Estimates, from a fitted model

For each compound: ML-estimated band gap [eV]; ML-estimated bulk modulus [GPa]
Si₀.₅Sn₀.₅S₂ | 3.1 20
Hg₅SeS₄ | 0.9 56
NdS₀.₉Te₀.₁Br | 2.7 44
Cu₁.₉Ag₀.₁ZnSnSe₄ | 1.0 60
WSe₁.₇₉Te₀.₂₁ | 1.5 53
Ba₃NbCoO₇ | 1.9 110
ZnCrS2 | 1.8 68
Ge₂Mo₄P₆O₂₅ | 2.6 75
SrAlBO3F2 | 7.8 80
RbLuAs₂H₂O₈ | 5.1 44
Ga₂Cu₀.₃Ag₀.₇S₃.₅ | 2.5 60
Pb₀.₉₇Ba₀.₀₃Te₀.₅₅Se₀.₃₅S₀.₁ | 0.35 45
CdCu₂SnSe₃S | 1.1 60
CsCo₂BiS₂O₃ | 1.4 38
Gd0.98Ho0.02In3S6 | 1.1 70
La₆SbO₁₂ | 4.3 130